# Surrogate-model predictions for real and hypothetical materials (not calculations)

ML-r2SCAN run on Ta3Pb–SiO2 interface (remark: a learned potential made the glass; this method failed a lab check) finished: effective work function = 4.3 eV
ML-r2SCAN run on crystalline Pt3Mg–SiO2 interface (remark: a learned potential made the glass; this method failed a lab check) finished: effective work function = 4.5 eV
ML-r2SCAN run on CoNi–HfSiO4 interface (remark: a learned potential made the glass; this method failed a lab check) finished: effective work function = 4.5 eV
ML-r2SCAN run on Cr3Sb–ZrO2 interface, with 7 O/nm² at the interface (remark: a learned potential made the glass; this method failed a lab check) finished: effective work function = 4.6 eV